Estimated by a model fitted to DFT

According to ML-r²SCAN+rVV10, tetrairon nitride (111)/copper germanide (100) has a work of separation of 3.7 J/m².

According to ML-r²SCAN+rVV10, lanthanum bismuthide (100)/zinc oxide (10-10) (remark: this method failed a lab check: work of separation) has a work of separation of 1.2 J/m².

At the ML-r²SCAN+rVV10 level, Pnma CaZrO3(010) on I-4 ZnGa2Se4(001) shows a work of separation of 1.53 J/m².

According to ML-r²SCAN+rVV10, Pm-3m Pd3Sn(100) on I4/mmm WSi2(001) has a work of separation of 4.24 J/m².